compound & functional & remark & formation energy [eV/atom] \\
\hline
amorphous Ge86Sc14 oxide & ML-r²SCAN & a learned potential made the glass & -2.26 \\